Estimates from a network trained on simulations for possibly hypothetical materials:

InNi₅ [P6/mmm], interchange of one Ni atom and one In atom, charge: 0 by ML-r2SCAN => E_f (close antisite pair) 1.62 eV
Pt₃Sn(111)–PbWO₄(001) interface by ML-r2SCAN+rVV10 (remark: this method failed a lab check) => ideal work of separation (W_sep) 0.63 J m-2
hexagonal Ru(0001) on top of tetragonal BiOF(001) by ML-r2SCAN+rVV10 with HSE06 band edges (remark: this method failed a lab check) => barrier height ΦBn 0.88 eV
melt-quenched amorphous Si-In-Al-O (cation ratio Si:In:Al = 57:25:18) by ML-r2SCAN+rVV10 (remark: a learned potential made the glass) => gravimetric density 3.48 g cm⁻³
KIO2F2 [Pca21] by ML-r2SCAN => low-frequency dielectric constant 6.14
CsPd2Bi2 [P3] by ML-PBEsol => modulus of rigidity 10.7 GPa
BaHf2S3Se [P21/m], (001) surface by ML-r2SCAN+rVV10 => E_surf 0.65 J m-2
Mo₃Ni₅O₁₀ [P1] by ML-r2SCAN+U => K0 168 GPa
(Sr,W)Ox-inserted amorphous SiO₂/HfO₂ at a cation dose of 3.6×10¹⁴ cm⁻² (50% Sr, 50% W) by ML-r2SCAN (remark: a learned potential made the glass; this method failed a lab check; the HfO2 is largely crystalline) => ΔVT -0.662 V
amorphous Nb82Ge11Ti7 oxide by ML-r2SCAN (remark: a learned potential made the glass) => static dielectric constant 21.3
tetragonal TiAlN₂(110) [rock salt (100)] on top of orthorhombic SrNb₆O₁₆(010) by ML-r2SCAN+rVV10 with HSE06 band edges (remark: this method failed a lab check) => barrier height ΦBn 0.06 eV
KBr [Cmcm], (010) surface, from the bulk band edges by ML-HSE06 => valence band maximum below the vacuum level 6.44 eV